| Crystal | Symmetry | Case | Theory | Remark | Transition level above valence band (0/-1) [eV] |
|---|---|---|---|---|---|
| BiZnSr2P | P21/m | substitutional S impurity at the P site (S_{P}) | ML-r²SCAN+rVV10 with HSE06 band edges | further charges may be stable | 0.78 |
| BaSb2O6 | P-31m | N on O's site | ML-r²SCAN with HSE06 band edges | further charges may be stable | 3.04 |
| Ag2Mo2O7 | P-1 | Co on Mo's site | ML-r²SCAN with HSE06 band edges | further charges may be stable | 0.83 |
| BeNaP | P4/nmm | vacant Na site (Va_{Na}) | ML-r²SCAN with HSE06 band edges | further charges may be stable | 0.02 |
| BaYAgTe3 | Cmcm | N on Te's site | ML-hybrid DFT (HSE06) | further charges may be stable | 0.00 |
| TeSe | P1 | Br on Se's site | ML-r²SCAN+rVV10 with HSE06 band edges | further charges may be stable | 0.79 |
| La2YAgS5 | Cmc21 | Ag vacancy | ML-r²SCAN with HSE06 band edges | further charges may be stable | 0.11 |
| In4Bi3SbTe9S3 | Pmc21 | In vacancy | ML-r²SCAN+rVV10 with HSE06 band edges | further charges may be stable | 0.27 |
| In2Zn3S6 | R3 | vacant Zn site (Va_{Zn}) | ML-hybrid DFT (HSE06) | further charges may be stable | 1.14 |
| ZnP2S6 | C2/c | substitutional La impurity at the Zn site (La_{Zn}) | ML-r²SCAN with HSE06 band edges | further charges may be stable | 1.80 |
| CoPbHBP2O9 | P-1 | native H interstitial (H_{i}) | ML-hybrid DFT (HSE06) | further charges may be stable | 3.41 |
| BaCd2(PO4)2 | P21/c | N on O's site | ML-r²SCAN with HSE06 band edges | further charges may be stable | 2.50 |
| Cu3KTe2 | C2/m | interstitial H atom (H_{i}) | ML-hybrid DFT (HSE06) | further charges may be stable | 0.29 |
| TiHfGe14O32 | Immm | substitutional Al impurity at the Ge site (Al_{Ge}) | ML-r²SCAN with HSE06 band edges | further charges may be stable | 0.73 |
| AlAs | F-43m | C on As's site | ML-r²SCAN with HSE06 band edges | further charges may be stable | 0.07 |
| Tl2CaCs2Te3 | P-1 | Te antisite on the Ca site (Te_{Ca}) | ML-r²SCAN+rVV10 with HSE06 band edges | further charges may be stable | 1.10 |
| Zn8Te2Se5S | P-4m2 | Te antisite on the Se site (Te_{Se}) | ML-r²SCAN+rVV10 with HSE06 band edges | further charges may be stable | 2.18 |
| YBiO3 | Pnma | Pb on Bi's site | ML-r²SCAN with HSE06 band edges | further charges may be stable | 0.89 |
| Mg7Zn16SnS24 | Pm | Mg vacancy | ML-r²SCAN with HSE06 band edges | further charges may be stable | 0.55 |
| Ca2GeSiN4 | I-4 | Al on Ge's site | ML-r²SCAN with HSE06 band edges | further charges may be stable | 0.81 |
| LiSi2N3 | Cmc21 | N vacancy | ML-DD-RSH-CAM | further charges may be stable | 5.21 |
| silicon carbide | P3m1 | substitutional In impurity at the Si site (In_{Si}) | ML-r²SCAN with HSE06 band edges | further charges may be stable | 0.58 |
| Be7Al2C2N4 | R-3c | Si on N's site | ML-hybrid DFT (HSE06) | further charges may be stable | 1.26 |
| ZnLaAsO | P4/nmm | substitutional C impurity at the O site (C_{O}) | ML-r²SCAN with HSE06 band edges | further charges may be stable | 0.34 |
| CBTS | P3121 | substitutional Ni impurity at the S site (Ni_{S}) | ML-r²SCAN with HSE06 band edges | further charges may be stable | 1.21 |
| β-zirconium nitride chloride | - | substitutional Al impurity at the Zr site (Al_{Zr}) | ML-hybrid DFT (HSE06) | further charges may be stable | 0.52 |
| silicon | P63/mmc | substitutional As (As_{Si}) | ML-DD-RSH-CAM | further charges may be stable | 1.21 |
| Cd2GeO4 | Fddd | N on O's site | ML-r²SCAN+rVV10 with HSE06 band edges | further charges may be stable | 1.90 |
| AlGaSrS4 | P4/nbm | substitutional Mg impurity at the Ga site (Mg_{Ga}) | ML-r²SCAN with HSE06 band edges | further charges may be stable | 0.91 |
| SrTe | Fm-3m | N on Te's site | ML-DD-RSH-CAM | further charges may be stable | 1.27 |
| ZnSnF6 | R-3 | In on Sn's site | ML-r²SCAN with HSE06 band edges | further charges may be stable | 2.32 |
| 6H-perovskite MgBa3Sb2O9 | - | substitutional W impurity at the Sb site (W_{Sb}) | ML-r²SCAN with HSE06 band edges | further charges may be stable | 4.55 |